At the ML-HSE06 + spin-orbit coupling level, Al0.9375In0.0625As/MgSe (substrate: In0.5625Al0.4375P(110)) shows an estimated first layer's gap of 2.01 eV. According to ML-HSE06 + spin-orbit coupling, GaP0.125As0.875/Ga0.625In0.375P (substrate: GaAs(110)) has an estimated first layer's gap of 1.39 eV. At the ML-HSE06 + spin-orbit coupling level, Al0.1875Ga0.8125As0.8125P0.1875/AlP0.5As0.5 (substrate: GaAs(110)) shows an estimated first layer's gap of 1.66 eV. At the ML-HSE06 + spin-orbit coupling level, Mg0.6875Zn0.3125Te/MgTe (substrate: MgTe(001)) shows an estimated first layer's gap of 2.42 eV. According to ML-HSE06 + spin-orbit coupling, Al0.3125Ga0.6875As0.5P0.5/In0.125Al0.875P0.6875Sb0.3125 (substrate: GaAs(001)) has an estimated first layer's gap of 1.85 eV. At the ML-HSE06 + spin-orbit coupling level, In0.9375Ga0.0625As0.8125Sb0.1875/In0.1875Ga0.8125As0.125Sb0.875 (substrate: InP(001)) shows an estimated first layer's gap of 0.157 eV. According to ML-HSE06 + spin-orbit coupling, InP0.875As0.125/Ga0.8125In0.1875Sb (substrate: GaSb(001)) has an estimated first layer's gap of 0.82 eV. According to ML-HSE06 + spin-orbit coupling, Ge0.90625Sn0.09375/Cd0.3125Mg0.6875S on Zn0.125Mg0.875S(110) has an estimated first layer's gap of 0.337 eV. According to ML-HSE06 + spin-orbit coupling, In0.25Ga0.75As0.0625P0.9375/AlAs (substrate: Ge(110)) has an estimated first layer's gap of 1.91 eV. According to ML-HSE06 + spin-orbit coupling, In0.1875Al0.5625Ga0.25P/Si0.40625Ge0.59375 on GaAs(001) has an estimated first layer's gap of 1.94 eV. At the ML-HSE06 + spin-orbit coupling level, Mg0.3125Zn0.6875O/In0.25Al0.75N on GaN(0001) shows an estimated first layer's gap of 3.22 eV. At the ML-HSE06 + spin-orbit coupling level, Ga0.1875Al0.8125As/Ge (substrate: GaAs(001)) shows an estimated first layer's gap of 1.96 eV. At the ML-HSE06 + spin-orbit coupling level, InSb0.3125As0.6875/GaSb0.9375P0.0625 (substrate: ZnTe(001)) shows an estimated first layer's gap of 0.095 eV. At the ML-HSE06 + spin-orbit coupling level, Ga0.6875In0.3125As/AlAs (substrate: InP(001)) shows an estimated first layer's gap of 0.60 eV. According to ML-HSE06 + spin-orbit coupling, Ga0.6875In0.3125As/Ga0.9375In0.0625As (substrate: InP(001)) has an estimated first layer's gap of 0.59 eV. At the ML-HSE06 + spin-orbit coupling level, InP0.4375N0.5625/In0.5625Al0.4375As0.6875P0.3125 (substrate: InP(110)) shows an estimated first layer's gap of 0.93 eV. At the ML-HSE06 + spin-orbit coupling level, In0.75Ga0.25As0.4375P0.1875Sb0.375/Ga0.0625In0.9375As (substrate: InAs(001)) shows an estimated first layer's gap of 0.252 eV. At the ML-HSE06 + spin-orbit coupling level, GaAs/Al0.1875Ga0.8125As0.9375Sb0.0625 (substrate: GaAs(001)) shows an estimated first layer's gap of 1.30 eV. According to ML-HSE06 + spin-orbit coupling, Ge0.75Si0.25/As (substrate: Si0.625Ge0.375(001)) has an estimated first layer's gap of 0.80 eV. According to ML-HSE06 + spin-orbit coupling, ZnO/In0.25Al0.3125Ga0.4375N (substrate: In0.25Ga0.75N(0001)) has an estimated first layer's gap of 2.53 eV. At the ML-HSE06 + spin-orbit coupling level, In0.1875Al0.75Ga0.0625As/AlAs0.5625Sb0.4375 on GaAs(001) shows an estimated first layer's gap of 1.82 eV. According to ML-HSE06 + spin-orbit coupling, GaSb/Al0.375Ga0.625As0.25Sb0.75 on GaSb(001) has an estimated first layer's gap of 0.58 eV. According to ML-HSE06 + spin-orbit coupling, GaAs0.3125P0.6875/GaAs on GaAs(110) has an estimated first layer's gap of 1.68 eV. At the ML-HSE06 + spin-orbit coupling level, In0.1875Ga0.8125As0.0625Sb0.9375/AlSb on InAs(001) shows an estimated first layer's gap of 0.409 eV.